Estimates, from a fitted model

Columns: ML-estimated coefficient of thermal conductivity [W/(cm K)]; ML-estimated volume per atom [Å^3]; ML-estimated Debye temperature [K]
CrFeSb, 0.050, 16.00, 350
Na4BaO3, 0.029, 16.51, 370
B5H4S4Br2, 0.031, 16.96, 220
Ba9Er2Al2B6O24, 0.016, 14.39, 370
Al3Ag3Os2S10, 0.012, 19.60, 240
NaLaTe2 (Fm-3m), 0.016, 34.3, 180
CdSnSb2, 0.034, 33.9, 200
Tl9SmS6, 0.0048, 27.9, 120
CdIn4Sb4Se, 0.031, 32.9, 190
Ca3Mn2CdSb2As2, 0.015, 24.9, 240
BeAl1.97Cr0.03O4, 0.27, 8.20, 1000
SrMg(GeO3)2 (C2/c), 0.041, 12.50, 460
Re3S4Br, 0.022, 22.1, 170
AuCsO2, 0.022, 23.7, 140
CrSeCl, 0.045, 21.4, 250
CrSnTe3, 0.012, 28.8, 180
TiNi0.05Co0.95Sb, 0.17, 16.85, 420
Lu2GeO5, 0.042, 13.45, 370
Ga0.9Si0.1, 0.36, 18.18, 250
Dy2Al2CoSe7, 0.011, 24.0, 240
Rb0.9Cs0.1F (Fm-3m), 0.013, 23.3, 220
Pr2EuSe, 0.039, 31.6, 170
LaTb4KW2O14, 0.015, 13.72, 380
In2Te2Se, 0.009, 33.5, 160